Estimated by a model fitted to DFT

Im-3m Li(110) on Pm-3m FeNi3(111) by surrogate r2SCAN+rVV10 → work of separation W_sep 2.31 J m⁻²
Ni3Sn4(100) (C2/m) covered by Pb(100) (Fm-3m) by surrogate r2SCAN+rVV10 → work of separation W_sep 1.91 J m⁻²